# ML estimates

Task: estimate the ML-r2SCAN+rVV10 and r2SCAN result for CdY4P4S in R3m.
Answer: maximum energy harvesting figure of merit 0.30 GPa

Q: What does ML-r2SCAN+rVV10 and r2SCAN give for Bi3InS6 in R3m?
A: The maximum energy harvesting figure of merit is 7.42 GPa.

Task: estimate the ML-r2SCAN meta-GGA result for Rh3GaO6 in Cmc21.
Answer: maximum energy harvesting figure of merit 3.93 GPa

Q: What does ML-r2SCAN meta-GGA give for ZnIn2Se4 in I-4?
A: The maximum energy harvesting figure of merit is 0.57 GPa.

Task: estimate the ML-r2SCAN+rVV10 and HSE06 result for Rb6MnTe2S2 in I-4.
Answer: maximum energy harvesting figure of merit 0.63 GPa

Task: estimate the ML-r2SCAN meta-GGA result for Eu3In5O12 in P1.
Answer: maximum energy harvesting figure of merit 0.55 GPa

Task: estimate the ML-r2SCAN+U+rVV10 and HSE06 result for RbMgF3 in P63cm.
Answer: maximum energy harvesting figure of merit 0.06 GPa

Task: estimate the ML-r2SCAN+U and HSE06 result for Be2Mn3O8 in P63mc.
Answer: maximum energy harvesting figure of merit 0.65 GPa

Q: What does ML-r2SCAN meta-GGA give for Ga2SiTe in I-42d?
A: The maximum energy harvesting figure of merit is 0.90 GPa.

Task: estimate the ML-r2SCAN+U and HSE06 result for CuCdCr4O8 in F-43m.
Answer: maximum energy harvesting figure of merit 1.10 GPa

Task: estimate the ML-r2SCAN+rVV10 and r2SCAN result for Sr2MnAs2 in Cmc21.
Answer: maximum energy harvesting figure of merit 2.39 GPa

Q: What does ML-r2SCAN and HSE06 give for YNiAs in F-43m?
A: The maximum energy harvesting figure of merit is 3.07 GPa.